Within ML-PBEsol, Ca₃Gd₃AgSeN₄ [#46] is found to have a ρ(300 K) of 54 micro-ohm cm.

Within ML-r2SCAN, Y₈SnGe₅ [#82] is found to have a ρ(300 K) of 119 micro-ohm cm.

Ti₃Cu₄B₂ [#66] was studied in ML-PBEsol+SOC, where its ρ(300 K) equals 35.5 micro-ohm cm.

Ga₂MnRu [#123] was studied in ML-r2SCAN, where its ρ(300 K) equals 17.9 micro-ohm cm.

Within ML-r2SCAN, La₂Y₃In₅Co₂₀ [#2] is found to have a ρ(300 K) of 70 micro-ohm cm.

Within ML-r2SCAN, CrCo₃Si₈ [#191] is found to have a ρ(300 K) of 19.0 micro-ohm cm.

Within ML-r2SCAN, BaEuGa₄O₈ [#44] is found to have a ρ(300 K) of 58 micro-ohm cm.

Within ML-r2SCAN, Fe₃Sn [#223] is found to have a ρ(300 K) of 22.9 micro-ohm cm.

Within ML-PBEsol, Ni₂P (dinickel phosphide) [#123] is found to have a ρ(300 K) of 19.6 micro-ohm cm.

LaInB₁₂ [#113] was studied in ML-PBEsol, where its ρ(300 K) equals 16.1 micro-ohm cm.

Within ML-r2SCAN, YRhCr [#189] is found to have a ρ(300 K) of 96 micro-ohm cm.

Within ML-PBEsol, YbRhIn₅ [#123] is found to have a ρ(300 K) of 12.5 micro-ohm cm.

Within ML-r2SCAN, TaBe2C2 [Imm2] is found to have a ρ(300 K) of 22.1 micro-ohm cm.

Within ML-r2SCAN, W₂AlB₂ [#65] is found to have a ρ(300 K) of 18.5 micro-ohm cm.

Ho₂Au₂In [#127] was studied in ML-r2SCAN, where its ρ(300 K) equals 43.0 micro-ohm cm.

DySc3Cu3Si4Ru [P1] was studied in ML-r2SCAN, where its ρ(300 K) equals 59 micro-ohm cm.

ZrTi₂N₃ [#164] was studied in ML-r2SCAN, where its ρ(300 K) equals 24.4 micro-ohm cm.

Mg4Sc2Zn3Pd15 [I4/mmm] was studied in ML-r2SCAN, where its ρ(300 K) equals 9.9 micro-ohm cm.

Within ML-r2SCAN, Hf₂TiN₃ [#194] is found to have a ρ(300 K) of 58 micro-ohm cm.

Ca₃InSn₃ [#194] was studied in ML-r2SCAN, where its ρ(300 K) equals 74 micro-ohm cm.

ζ-Ti₄N₃ was studied in ML-r2SCAN, where its ρ(300 K) equals 41.3 micro-ohm cm.

Co₂PtAl [#1] was studied in ML-PBEsol, where its ρ(300 K) equals 21.7 micro-ohm cm.

Within ML-r2SCAN, Zr₅C₃N₂ [#166] is found to have a ρ(300 K) of 14.5 micro-ohm cm.

Within ML-PBEsol+SOC, ThPtAu [#187] is found to have a ρ(300 K) of 30.0 micro-ohm cm.